Surrogate-model predictions

At the estimated r2SCAN+rVV10 level, Fm-3m DyH2(111) on Pm-3n Nb3Sn(111) shows a work of separation W_sep of 2.21 J/m2.
According to estimated r2SCAN+rVV10, Cr (110) grown on HoNiSb (110) (remark: this method failed a lab check: work of separation) has a work of separation W_sep of 2.75 J/m2.
According to estimated r2SCAN+rVV10, Rh2P (110) grown on SiTe2 (0001) has a work of separation W_sep of 1.49 J/m2.
At the estimated r2SCAN+rVV10 level, YbIn (111) grown on LuMg (100) shows a work of separation W_sep of 2.31 J/m2.
According to estimated r2SCAN+rVV10, SiO2 (101) (I-42d) grown on Cu2O (110) has a work of separation W_sep of 1.71 J/m2.
According to estimated r2SCAN+rVV10, Fe (100) grown on hexagonal YSi2 (10-11) has a work of separation W_sep of 3.47 J/m2.
According to estimated r2SCAN+rVV10, BP (110) grown on Xe (110) has a work of separation W_sep of 0.18 J/m2.
According to estimated r2SCAN+rVV10, Ca3SiO (001) grown on SnO2 (110) has a work of separation W_sep of 2.07 J/m2.
According to estimated r2SCAN+rVV10, Fm-3m MgS(100) on Fdd2 Sr3As4(110) has a work of separation W_sep of 0.43 J/m2.
According to estimated r2SCAN+rVV10, Cu3Al (001) grown on NaBr (100) (remark: this method failed a lab check: work of separation) has a work of separation W_sep of 0.52 J/m2.
According to estimated r2SCAN+rVV10, Zn (0001) grown on TmOI (001) (remark: this method failed a lab check: work of separation) has a work of separation W_sep of 0.35 J/m2.
At the estimated r2SCAN+rVV10 level, NdB6 (111) grown on LiGa (111) shows a work of separation W_sep of 1.16 J/m2.
At the estimated r2SCAN+rVV10 level, Zr3AlN (001) grown on Ta5Si3 (101) shows a work of separation W_sep of 4.14 J/m2.
At the estimated r2SCAN+rVV10 level, Ta4N5 (100) grown on CrO2 (100) shows a work of separation W_sep of 2.73 J/m2.
At the estimated r2SCAN+rVV10 level, Ta2N (10-10) grown on Nb3Si (110) shows a work of separation W_sep of 4.85 J/m2.
According to estimated r2SCAN+rVV10, LiPb (10-11) grown on SnO2 (100) (remark: this method failed a lab check: work of separation) has a work of separation W_sep of 1.82 J/m2.
According to estimated r2SCAN+rVV10, Nb2GaC (0001) grown on LaCu2 (10-11) has a work of separation W_sep of 3.18 J/m2.
According to estimated r2SCAN+rVV10, I4/mmm Bi2O2Te(112) on R-3m KNdTe2(10-11) has a work of separation W_sep of 0.49 J/m2.
At the estimated r2SCAN+rVV10 level, Pm-3m SrMg(110) on Pmn21 Cu2ZnSiS4(010) (remark: this method failed a lab check: work of separation) shows a work of separation W_sep of 0.96 J/m2.
At the estimated r2SCAN+rVV10 level, I4/mmm Pa(101) on Fddd RuAl2(111) (remark: this method failed a lab check: work of separation) shows a work of separation W_sep of 3.14 J/m2.
According to estimated r2SCAN+rVV10, Cs2SnCl6 (110) grown on t-ZrO2 (100) has a work of separation W_sep of 0.36 J/m2.
According to estimated r2SCAN+rVV10, caesium chloride-type RuSi (110) covered by Be (0001) (remark: this method has passed no lab check, and failed one on pairs that react) has a work of separation W_sep of 3.18 J/m2.
At the estimated r2SCAN+rVV10 level, Pm-3m Ti3AlN(111) on Im-3m Mo(111) shows a work of separation W_sep of 4.43 J/m2.
According to estimated r2SCAN+rVV10, Cu2SiS3 (010) grown on Lu2O3 (110) has a work of separation W_sep of 1.79 J/m2.
According to estimated r2SCAN+rVV10, TiRe (100) grown on Hf2Si (001) has a work of separation W_sep of 5.32 J/m2.
At the estimated r2SCAN+rVV10 level, Ba3Nb2O8 (0001) grown on InN (10-10) shows a work of separation W_sep of 0.89 J/m2.
According to estimated r2SCAN+rVV10, AlGaN2 (010) [wurtzite (10-10)] grown on TbVO4 (110) has a work of separation W_sep of 1.21 J/m2.
At the estimated r2SCAN+rVV10 level, HoMg (100) grown on PdGe (011) shows a work of separation W_sep of 3.13 J/m2.
According to estimated r2SCAN+rVV10, P-3m1 HfS2(0001) on P3121 AlAsO4(0001) has a work of separation W_sep of 0.38 J/m2.
At the estimated r2SCAN+rVV10 level, hexagonal La (0001) grown on Ta5Si3 (110) shows a work of separation W_sep of 3.09 J/m2.
At the estimated r2SCAN+rVV10 level, Mg2GeO4 (110) grown on LaScO3 (100) shows a work of separation W_sep of 3.11 J/m2.
At the estimated r2SCAN+rVV10 level, P4/mmm FePd(101) on P63/mcm Nb5N6(0001) shows a work of separation W_sep of 2.56 J/m2.